# Properties predicted by machine learning for known or invented materials (not simulated directly)

Compound; Theory; Interface energy [J/m²]
V2Ga5 on top of SiGe(110); ML-r2SCAN; 1.02
AuIn2 on top of aluminum antimonide (001); ML-r2SCAN; 0.53
Re2P on top of silicon(111); ML-r2SCAN; 1.14
W2B on SiGe(110); ML-r2SCAN; 1.70